Surrogate-model predictions

With ML-HSE06, we obtain for a complex of the N interstitial and a single Be interstitial at nearest-neighbour separation in wurtzite GaN in P63mc a binding energy (positive if they attract) (Be_i(+2) + N_i(-1) → Be_i–N_i(+1)) of 2.66 eV.